ML estimates for materials that may not exist

Within ML-r²SCAN+rVV10, orthorhombic AlNbO4 (Ama2, No. 40) is found to have a cohesive energy of 6.69 eV/atom.
Within ML-r²SCAN, tetragonal Ti4Co4Si7 (I4/mmm, No. 139) is found to have a cohesive energy of 5.37 eV/atom.
Within ML-r²SCAN, BaMg3Al2 (C2/m) is found to have a cohesive energy of 2.46 eV/atom.
TaCoRhGa (I-4m2) was studied in ML-r²SCAN, where its cohesive energy equals 5.79 eV/atom.
Within ML-r²SCAN, rhombohedral BaNiH6 (R-3m, No. 166) is found to have a cohesive energy of 2.93 eV/atom.
Within ML-r²SCAN+rVV10, LiTlAgInSe4 (I-4) is found to have a cohesive energy of 3.17 eV/atom.
Within ML-r²SCAN+rVV10, monoclinic C7H4N2O2S (P21, No. 4) is found to have a cohesive energy of 5.13 eV/atom.
Within ML-r²SCAN, orthorhombic CsNaGeO3 (Cmcm, No. 63) is found to have a cohesive energy of 4.24 eV/atom.
tetragonal LaIrGa6 (P4/mmm, No. 123) was studied in ML-r²SCAN, where its cohesive energy equals 4.13 eV/atom.
Within ML-r²SCAN, cubic La3Ir4Ge13 (Pm-3n, No. 223) is found to have a cohesive energy of 5.09 eV/atom.
Within ML-r²SCAN+rVV10, perovskite CaPbO3 is found to have a cohesive energy of 4.76 eV/atom.
Within ML-r²SCAN, trigonal La10Sc5As6N9 (P-3m1, No. 164) is found to have a cohesive energy of 5.71 eV/atom.
La2Sc2GeSb6Te16 (P-1) was studied in ML-r²SCAN+rVV10, where its cohesive energy equals 3.57 eV/atom.
Within ML-r²SCAN, tetragonal Sr2CaLa (P4mm, No. 99) is found to have a cohesive energy of 2.32 eV/atom.
Within ML-r²SCAN, orthorhombic Hf4FeN2 (Cmcm, No. 63) is found to have a cohesive energy of 6.89 eV/atom.
Within ML-r²SCAN, BaPdCaSe3 (P21/m) is found to have a cohesive energy of 4.26 eV/atom.
monoclinic Al8Pd2Ag (C2/m, No. 12) was studied in ML-r²SCAN, where its cohesive energy equals 3.89 eV/atom.
Within ML-r²SCAN, tetragonal Y3InSiSn3S2 (P-4m2, No. 115) is found to have a cohesive energy of 4.56 eV/atom.
monoclinic BiMg2O3F (P21/c, No. 14) was studied in ML-r²SCAN+rVV10, where its cohesive energy equals 4.80 eV/atom.
orthorhombic MgNbGa3WSe4S5 (Pmm2, No. 25) was studied in ML-r²SCAN+rVV10, where its cohesive energy equals 4.39 eV/atom.
Within ML-r²SCAN, tetragonal Zr42Al2Zn9Ga8 (P42/mmc, No. 131) is found to have a cohesive energy of 4.88 eV/atom.
Within ML-r²SCAN, tetragonal SrAg2HfF8 (I-4, No. 82) is found to have a cohesive energy of 4.92 eV/atom.
rhombohedral Sc3Sb2S (R-3, No. 148) was studied in ML-r²SCAN+rVV10, where its cohesive energy equals 4.99 eV/atom.
hexagonal Rh2(SeO3)3 (P63/m, No. 176) was studied in ML-r²SCAN, where its cohesive energy equals 3.99 eV/atom.
Within ML-r²SCAN, Ca2Al4Ge3O14 (P1) is found to have a cohesive energy of 5.79 eV/atom.
tetragonal MnSiHg2Pd10Pt (I4/mmm, No. 139) was studied in ML-r²SCAN, where its cohesive energy equals 3.98 eV/atom.
Within ML-r²SCAN, Cs2PtSe3 (Cmcm) is found to have a cohesive energy of 3.33 eV/atom.
Zr3AlO (Pm-3m) was studied in ML-r²SCAN, where its cohesive energy equals 5.94 eV/atom.
orthorhombic Y5Si2As2 (Cmce, No. 64) was studied in ML-r²SCAN, where its cohesive energy equals 5.17 eV/atom.
Within ML-r²SCAN, rhombohedral Ba3Os2IrO9 (R3m, No. 160) is found to have a cohesive energy of 5.61 eV/atom.
Within ML-r²SCAN+rVV10, triclinic Ba2ScAlGe2 (P1, No. 1) is found to have a cohesive energy of 4.07 eV/atom.
Within ML-r²SCAN, tetragonal CsRh4Al2Ge2 (P4/mmm, No. 123) is found to have a cohesive energy of 4.85 eV/atom.